Please note that all values here are machine-learned estimates of the indicated method's results, not actual calculations or measurements. Some random noise has been added.

When one In atom in place of a host Si atom at the interface between HfC and SiGe(100) (remark: an idealized interface) is treated with surrogate DFT (r2SCAN), the segregation energy (energy change on moving the dopant from inside the semiconductor to its most stable interface site) is about -1.2 eV.
Modelling substitutional In at the boundary between Si(100) and a film of Ta₂C (relaxed from COD 8101059) (remark: an idealized interface) with surrogate DFT (r2SCAN), one finds that the interfacial segregation energy (energy at the preferred interface site, taking the semiconductor interior as zero) is -1.2 eV.
Surrogate DFT (r2SCAN) interfacial work of separation for the CuPd(110)/anti-anatase-type Mo₂N(001) junction incorporating H at 13.9 atoms per nm² (remark: not checked against measurements): 2.0 J m⁻².
In the case of Zr substituting for Mo and the Mo adatom on neighbouring sites in MoS₂ monolayer, the binding energy (drop in energy from two distant neutral defects to one neutral pair) from surrogate hybrid DFT (HSE06) is 2.0 eV.
Note on one Te atom in place of a host Si atom placed at the HfRu (relaxed from COD 1538250)-on-Si(100) interface (remark: an idealized interface): interface segregation energy (referenced to the dopant inside the semiconductor, negative if the best interface site attracts it) with surrogate DFT (r2SCAN) is about -1.6 eV.
Applied to the Ta_i defect at the Si(100) face beneath a layer of Ta₂AlC (remark: an idealized interface), surrogate DFT (r2SCAN) gives the segregation energy per dopant atom as -2.5 eV.
With surrogate DFT (r2SCAN), the relaxed separation energy per unit area for orthorhombic perovskite-type LaScO₃(100) covered first with Mn at 0.83 monolayer coverage and then with AgMg(110) (remark: not checked against measurements) is 2.0 J m⁻².
